Estimates for ideal, clean interfaces

1. Fm-3m Ir(110) on R-3m Bi4Te3(10-14): ML-r²SCAN+rVV10 (remark: this method failed a lab check: work of separation) work of separation 2.74 J/m²
2. cubic VN(100) with a cubic Mo$_3$Ge(111) overlayer: ML-r²SCAN+rVV10 work of separation 2.96 J/m²
3. orthorhombic FeB(110) with an orthorhombic ZrSi(111) overlayer: ML-r²SCAN+rVV10 work of separation 3.14 J/m²
4. NaCl-type NdTe(100) with a cubic TaC(100) overlayer: ML-r²SCAN+rVV10 work of separation 1.31 J/m²
5. body-centered tetragonal In(101) with a cubic RuAl(100) overlayer: ML-r²SCAN+rVV10 work of separation 3.93 J/m²
6. P-3m1 SiTe2(0001) on Pm-3m ThTe(110): ML-r²SCAN+rVV10 work of separation 1.57 J/m²
7. hexagonal Zn(0001) with a cubic Mo$_3$Ge(111) overlayer: ML-r²SCAN+rVV10 work of separation 3.26 J/m²
8. Hf(0001) deposited on TiAl-terminated Ti$_3$AlC(001): ML-r²SCAN+rVV10 (remark: this method has passed no lab check, and failed one on pairs that react) work of separation 3.46 J/m²
9. cubic SrN$_2$O$_6$(111) with a 1T-PdTe$_2$(0001) overlayer: ML-r²SCAN+rVV10 (remark: this method failed a lab check: work of separation) work of separation 0.18 J/m²
10. rhombohedral CdCl$_2$(0001) with a monoclinic Gd$_3$BiO$_3$(20-1) overlayer: ML-r²SCAN+rVV10 work of separation 1.11 J/m²
11. hexagonal Pd$_2$Ge(10-10) with an orthorhombic NiSi(001) overlayer: ML-r²SCAN+rVV10 work of separation 2.98 J/m²
12. L12 ThRh$_3$(110) with a monoclinic Ni$_3$Sn$_4$(001) overlayer: ML-r²SCAN+rVV10 work of separation 3.51 J/m²
13. monoclinic NdS$_2$(100) with a body-centered tetragonal In(101) overlayer: ML-r²SCAN+rVV10 (remark: this method failed a lab check: work of separation) work of separation 0.67 J/m²
14. orthorhombic PtGe(001) with a cubic Ir(111) overlayer: ML-r²SCAN+rVV10 work of separation 3.14 J/m²
15. cubic GaN(111)A with a trigonal PtSe$_2$(0001) overlayer: ML-r²SCAN+rVV10 (remark: this method failed a lab check: work of separation) work of separation 1.34 J/m²
16. cubic InP(100) with a cubic MgSe(100) overlayer: ML-r²SCAN+rVV10 work of separation 0.51 J/m²
17. hexagonal YCuO$_2$(11-20) with a cubic BaSnO$_3$(100) overlayer: ML-r²SCAN+rVV10 work of separation 1.75 J/m²
18. tetragonal WSi$_2$(110) with a γ′-Cu$_3$Al(100) overlayer: ML-r²SCAN+rVV10 work of separation 3.6 J/m²
19. Ni(111) deposited on CaMoO$_4$(112): ML-r²SCAN+rVV10 (remark: this method failed a lab check: a work of adhesion's change between two substrates) work of separation 0.99 J/m²
20. Fm-3m Co(110) on F-43m GaAs(110): ML-r²SCAN+rVV10 (remark: this method failed a lab check: work of separation) work of separation 2.3 J/m²
21. P63/mmc Ti(10-11) on Pnma ZrPtGe(100): ML-r²SCAN+rVV10 work of separation 4.17 J/m²
22. cubic InP(110) with a hexagonal CdS(11-20) overlayer: ML-r²SCAN+rVV10 work of separation 0.61 J/m²
23. Pm-3m HoMg(100) on C2/m Hf2Te(001): ML-r²SCAN+rVV10 work of separation 1.78 J/m²
24. orthorhombic Ag$_2$GeO$_3$(001) with a hexagonal NbAu$_2$(10-10) overlayer: ML-r²SCAN+rVV10 (remark: this method failed a lab check: work of separation) work of separation 3.52 J/m²
25. Pm-3n Nb3Te(110) on Pnma Ca2Si(011): ML-r²SCAN+rVV10 (remark: this method failed a lab check: work of separation) work of separation 2.18 J/m²
26. rhombohedral RbErS$_2$(0001) with a hexagonal Ru(10-10) overlayer: ML-r²SCAN+rVV10 (remark: this method failed a lab check: work of separation) work of separation 0.49 J/m²
27. P6/mmm MgB2(10-11) on R-3m PtCoO2(0001): ML-r²SCAN+rVV10 work of separation 5.19 J/m²
28. hexagonal MnTe(0001) with an InSe(0001) [P6$_3$/mmc] overlayer: ML-r²SCAN+rVV10 work of separation 0.28 J/m²
29. P21/m ZrTe3(001) on Pm-3m MgAg(110): ML-r²SCAN+rVV10 work of separation 0.87 J/m²
30. orthorhombic Al$_2$TiO$_5$(010) with a cubic BaSe(100) overlayer: ML-r²SCAN+rVV10 work of separation 0.61 J/m²
31. tetragonal Mo$_2$B(001) with an orthorhombic SrNbO$_3$(010) overlayer: ML-r²SCAN+rVV10 work of separation 4.26 J/m²
32. P-3m1 Zr5Te6(11-20) on Cmcm ScSi(010): ML-r²SCAN+rVV10 work of separation 1.69 J/m²